Estimates for ideal, clean interfaces

Within ML-r2SCAN+rVV10, I-42m NiSi3P4(102) on R-3 MgTiO3(10-14) is found to have a work of separation (WoS) of 1.2 J m-2.
Within ML-r2SCAN+rVV10, cubic Ir(110) grown on cubic CoSi(110) is found to have a work of separation (WoS) of 4.5 J m-2.
Within ML-r2SCAN+rVV10, cubic Co2MnSi(110) grown on cubic PtIn2(111) is found to have a work of separation (WoS) of 2.2 J m-2.
the MoC(10−11)–Au(001) interface was studied in ML-r2SCAN+rVV10 (remark: this method has passed no lab check, and failed one on pairs that react), where its interfacial cleavage energy equals 2.87 J m-2.
Pnma HfSi(210) on Pnma NiGe(101) was studied in ML-r2SCAN+rVV10, where its work of separation (WoS) equals 2.85 J m-2.
Within ML-r2SCAN+rVV10, Pm-3m TmTl(110) on I4/mmm In(101) is found to have a work of separation (WoS) of 1.55 J m-2.
cubic RbF(100) grown on trigonal AgScSe2(10-10) was studied in ML-r2SCAN+rVV10, where its work of separation (WoS) equals 0.2 J m-2.
tetragonal Ta2Ni(211) grown on monoclinic TaAs2(20-1) was studied in ML-r2SCAN+rVV10, where its work of separation (WoS) equals 3.57 J m-2.